Approximate values from a learned model for materials that may not exist (not first-principles results)

We ran ML-r²SCAN on ZrCrGa6 (Pnma, #62) and found that its colour CIELAB (L*) is 81. When ZrHfB2 (P-421m) is calculated with ML-r²SCAN, the colour CIELAB (L*) is 72. We ran ML-r2SCAN+rVV10 on Th6ScSe8 (Fm-3m, #225) and found that its colour CIELAB (L*) is 63. When Zr13Re2 (I4/m, #87) is calculated with ML-r²SCAN, the colour CIELAB (L*) is 79.